Surrogate-model predictions for possibly hypothetical materials:

We ran ML-DFT-r2SCAN on the Ir–Co exchange defect in Ir3Co [P4/mmm] (charge: 0) and found that its formation energy of a pair of neighbouring anti-site defects is 0.14 eV.